Surrogate-model predictions for known or invented materials (not first-principles results).

formula, symmetry, system, method, remark, result
B52Fe38W10 glass, -, -, ML-r2SCAN, a learned potential made the glass, mean number of nearest neighbours 10.9
tetragonal ZnAu2O4, "I41/amd, No. 141", absolute temperature 300 K, ML-r2SCAN, -, percentage contribution of four-phonon processes to the scattering of heat-carrying phonons 12.0
trigonal P2S, "P-3m1, No. 164", -, ML-r²SCAN+rVV10, -, vibrational contribution to the free energy at 600 K -86 meV/atom
Ba4Sn4O11, P1, -, ML-r2SCAN, -, vibrational contribution to the free energy at 100 K 46.4 meV/atom